{"compound": "a-SiO2/a-HfO2 interface with Mo–Y oxide interlayer (cation ratio 50:50)", "method": "ML-r²SCAN", "remark": "a learned potential made the glass; this method failed a lab check; the HfO2 is largely crystalline", "threshold shift [V]": -0.257}
{"compound": "a-SiO2/a-HfO2 interface with Rb–Sr oxide interlayer (cation ratio 75:25)", "method": "ML-r²SCAN", "remark": "a learned potential made the glass; this method failed a lab check; the HfO2 is largely crystalline", "threshold shift [V]": -2.014}
{"compound": "a-SiO2/a-HfO2 interface with Ca–Zr oxide interlayer (cation ratio 50:50)", "method": "ML-r²SCAN", "remark": "a learned potential made the glass; this method failed a lab check; the HfO2 is largely crystalline", "threshold shift [V]": -0.494}
{"compound": "a-SiO2/a-HfO2 interface with Y–Ge oxide interlayer (cation ratio 75:25)", "method": "ML-r²SCAN", "remark": "a learned potential made the glass; this method failed a lab check; the HfO2 is largely crystalline", "threshold shift [V]": -0.306}